Estimates, from a fitted model

# ML-estimated formation enthalpy [eV per atom]; ML-estimated polycrystalline bulk modulus [GPa]; ML-estimated atomic volume [Å³ per atom]; ML-estimated highest optical phonon frequency [cm⁻¹]
Al3Br12GeI2K3, -1.4, 10, 35.4, 397
K3TeO3P, -2.1, 24, 22.5, 1096
NbCu2, -0.03, 170, 13.66, 250
Y0.1593Nb0.7257B2, -0.73, 250, 9.61, 858
NiF4 (nickel tetrafluoride), -1.5, 26, 11.57, 698
Lu16Te7, -1.0, 63, 27.3, 149
Li3GaH6, -0.22, 24, 9.34, 1713
NaAs, -0.40, 26, 24.3, 251
Si4N13 (space group Pbam), -0.19, 40, 13.81, 1732
Nb2Cu3AuSe11, -0.46, 32, 23.4, 302
orthorhombic NaSrF4 (space group Cmcm), -3.2, 46, 14.31, 427
GdN2, -1.0, 150, 12.55, 1108
Ag5Te3, -0.12, 55, 23.8, 163
Mn2Ag2PtS2O8, -1.3, 63, 13.78, 965
Mn3Te3Os2O16, -1.4, 90, 12.66, 840
KCaF3 (potassium calcium fluoride), -3.7, 50, 16.75, 376